compound; symmetry; theory; bulk-to-shear modulus ratio
orthorhombic AlPt₃Sr₄; Pmm2, #25; ML-DFT-r2SCAN; 2.2
rhombohedral U₈Zr₄C₃Cl₃; R3m, #160; ML-DFT-r2SCAN; 1.7
trigonal Gd₃As₂Te; P3̄m1, #164; ML-DFT-r2SCAN; 1.5
hexagonal Ga₄MnMo; P6̄m2, #187; ML-DFT-r2SCAN; 1.6
monoclinic Co₄₈Si₂₃C; Pm, #6; ML-DFT-r2SCAN; 2.0
monoclinic Ba₅GeO₄Cl₆; C2/c, #15; ML-r2SCAN+rVV10; 2.2
triclinic C₃₀H₂₄RhN₈O₁₀; P1̄, #2; ML-r2SCAN+rVV10; 2.5
tetragonal AgTiZr; P4/nmm, #129; ML-DFT-r2SCAN; 2.4
rhombohedral Ir₃Co₃BaO₁₂; R3̄m, #166; ML-DFT-r2SCAN; 2.0
orthorhombic Sn₂Pt₂TaY; Pmn2₁, #31; ML-DFT-r2SCAN; 2.1
orthorhombic Zr₇O; Pmm2, #25; ML-DFT-r2SCAN; 2.2
tetragonal Ni₂SrP₂; I4/mmm, #139; ML-DFT-r2SCAN; 1.9